## Al(001) on Mo2C(111) (ζ-Fe2N structure)
ML-r²SCAN+rVV10 results
remark: this method failed a lab check
work of interfacial separation per unit area: 3.31 J/m²

## amorphous germanium-antimony-sulfur (35 at.% Ge, 7 at.% Sb and 58 at.% S)
ML-HSE06 hybrid DFT results
remark: a learned potential made the glass
estimated band gap E_g excluding band-tail states: 2.48 eV

## Ru(0001) deposited on ZnWO4(010)
ML-r²SCAN+rVV10 results
remark: this method failed a lab check
work of interfacial separation per unit area: 1.35 J/m²

## Nb3Os/AlGaN2(000-1)
ML-r²SCAN with HSE06 band edges results
remark: this method failed a lab check
electron injection barrier: 1.70 eV